{"compound": "In0.25Ga0.75As0.3125Sb0.6875/GaAs0.0625Sb0.9375 on GaAs0.1875Sb0.8125(001)", "method": "ML-HSE06 + SOC", "remark": "this method failed a lab check", "VBO (In0.25Ga0.75As0.3125Sb0.6875 relative to GaAs0.0625Sb0.9375) [eV]": -0.1}
{"compound": "In0.1875Ga0.8125As/Ge on Si(001)", "method": "ML-HSE06 + SOC", "remark": "this method failed a lab check", "VBO (In0.1875Ga0.8125As relative to Ge) [eV]": -0.5}
{"compound": "GaAs–GaSb0.875P0.125 heterointerface, strained to GaSb (001)", "method": "ML-HSE06 + SOC", "remark": "this method failed a lab check", "VBO (GaAs relative to GaP0.125Sb0.875) [eV]": -0.2}
{"compound": "Ga0.6875In0.3125As–Ga0.9375In0.0625As heterointerface, strained to InP (001)", "method": "ML-HSE06 + SOC", "remark": "this method failed a lab check", "VBO (In0.3125Ga0.6875As relative to In0.0625Ga0.9375As) [eV]": -0.1}